These calculated values have been blurred a little, so none is exact

| compound | space group | system | functional | remark | result |
|---|---|---|---|---|---|
| HfO2 | - | Ru atom at an interstitial site in charge state +2, polar orthorhombic | approximate HSE06 | - | migration barrier (along [0 0 1]) 3.79 eV |
| sphalerite-type CdTe | - | missing tellurium atom beside a Na_Cd substitution | approximate HSE06 | - | position of the +1/-1 level above the VBM 1.28 eV |
| cubic GaAs | - | C on As's site next to S on As's site | approximate HSE06 | - | Fermi-level-dependent binding energy at the conduction band's bottom 0.21 eV |
| B4 ZnO | - | Li at a site normally held by Zn and a vacant Zn site on neighbouring sites | approximate HSE06 | Li_Zn–v_Zn(+1) can rearrange into a lower defect; a level of Li_Zn(0) may be missing; Li_Zn probably holds its hole too weakly here | equilibrium binding energy at the valence band's top 0.69 eV |
| cubic Y2O3 | - | Ca occupying one Y site and a vacant Y site side by side | approximate HSE06 | Ca_Y–v_Y(-4) may not be converged | binding energy (positive if they attract) (Ca_Y(-1) + v_Y(-3) → Ca_Y–v_Y(-4)) -0.56 eV |
| wurtzite AlN | - | Ca on Al's site next to Y on Al's site | approximate HSE06 | - | binding energy of the pair in charge state -1 0.07 eV |
| zinc-blende ZnS | F-43m | missing S atom | approximate HSE06 | - | (-1/-2) level measured from the valence band maximum 3.39 eV |
| rutile SnO2 | - | Zn occupying one Sn site adjacent to one In atom in place of a host Sn atom | approximate HSE06 | the host may rearrange around In_Sn–Zn_Sn(0) | neutral-state association energy 1.21 eV |
| hexagonal La2O3 | P-3m1 | Si on the La sublattice adjacent to an extra H atom between lattice sites | approximate HSE06 | - | pair binding energy (Si_La(+1) + H_i(-1) → Si_La–H_i(0)) 0.02 eV |
| 4H-SiC | - | beryllium atom occupying a silicon site | approximate HSE06 | - | location of ε(0/-1) above the valence band edge 0.62 eV |
| silicon | - | Te_Si substitution next to a F_i interstitial | approximate HSE06 | - | complex binding energy with E_F at mid-gap 0.9 eV |
| wurtzite GaN | - | single F interstitial as a nearest neighbour of the B-on-Ga substitution | approximate HSE06 | B_Ga–F_i can rearrange into a lower defect; F_i can rearrange into a lower defect | neutral binding energy 1.53 eV |